Machine-learning estimates, not calculations

MoC (10−11) with a Sc (0001) overlayer by ML-r²SCAN+rVV10 (remark: this method has passed no lab check, and failed one on pairs that react) → ideal work of separation (W_sep) 3.76 J/m2